| Crystal | Symmetry | System | Method | Remark | Result |
|---|---|---|---|---|---|
| ZnB2GeN4 | I-42m | N vacancy | ML-HSE | further charges may be stable | (1+/0) defect level below the bottom of the conduction band 1.3 eV |
| MgHgSi2P4 | I-4 | Co on Mg's site | ML-r2SCAN with HSE06 band edges | further charges may be stable | (0/1−) defect level below the bottom of the conduction band 0.6 eV |